formula, symmetry, method, remark, result
orthorhombic lanthanum yttrium oxide (100) covered by bcc sodium(110), -, ML-r2SCAN+rVV10 with HSE06 band edges, this method failed a lab check, Φ_Bn 2.12 eV
ScTe₄Al, Cmmm, ML-r²SCAN, -, resistivity ρ at 300 K 51 μΩ·cm